A fitted model's guesses for real and hypothetical materials

We ran ML-HSE06 with spin–orbit coupling on GaAs/GaAs (substrate: InP(001)) (remark: this method failed a lab check) and found that its hole barrier from the first layer into the second is 0.00 eV.
When In0.0625Ga0.9375As0.75P0.25/InP0.5As0.5 (substrate: In0.625Al0.375As(001)) is calculated with ML-HSE06 with spin–orbit coupling (remark: this method failed a lab check), the hole barrier from the first layer into the second is 0.30 eV.
When Al0.0625Ga0.9375As0.3125P0.6875/AlP0.6875As0.3125 (substrate: GaAs(001)) is calculated with ML-HSE06 with spin–orbit coupling (remark: this method failed a lab check), the hole barrier from the first layer into the second is 0.57 eV.
When AlAs/In0.9375Ga0.0625As on ZnTe(001) is calculated with ML-HSE06 with spin–orbit coupling (remark: this method failed a lab check), the hole barrier from the first layer into the second is -0.26 eV.
When In0.1875Ga0.8125As0.5625P0.4375/In0.5625Al0.0625Ga0.375P (substrate: GaAs(001)) is calculated with ML-HSE06 with spin–orbit coupling (remark: this method failed a lab check), the hole barrier from the first layer into the second is 0.31 eV.
We ran ML-HSE06 with spin–orbit coupling on Ga0.375In0.625As/Al0.4375Ga0.5625As0.25Sb0.75 (substrate: GaSb(001)) (remark: this method failed a lab check) and found that its hole barrier from the first layer into the second is -0.20 eV.
We ran ML-HSE06 with spin–orbit coupling on Hg0.125Zn0.875S0.6875Te0.3125/Si0.71875Ge0.15625Sn0.125 (substrate: Ge(110)) (remark: this method failed a lab check) and found that its hole barrier from the first layer into the second is -0.77 eV.
We ran ML-HSE06 with spin–orbit coupling on Ga0.4375In0.5625As/ZnTe0.6875S0.3125 (substrate: InP(001)) (remark: this method failed a lab check) and found that its hole barrier from the first layer into the second is 0.23 eV.
We ran ML-HSE06 with spin–orbit coupling on Ga0.125In0.875As/Mg0.75Cd0.25Se (substrate: InP(001)) (remark: this method failed a lab check) and found that its hole barrier from the first layer into the second is 1.55 eV.
When In0.4375Al0.375Ga0.1875As/In0.25Al0.75As on AlAs(001) is calculated with ML-HSE06 with spin–orbit coupling (remark: this method failed a lab check), the hole barrier from the first layer into the second is 0.26 eV.
We ran ML-HSE06 with spin–orbit coupling on Zn0.1875Mg0.8125S0.0625Se0.9375/In0.375Al0.25Ga0.375As on InP(001) (remark: this method failed a lab check) and found that its hole barrier from the first layer into the second is -1.58 eV.
When GaSb0.75As0.25/InP (substrate: InAs(001)) is calculated with ML-HSE06 with spin–orbit coupling (remark: this method failed a lab check), the hole barrier from the first layer into the second is 0.78 eV.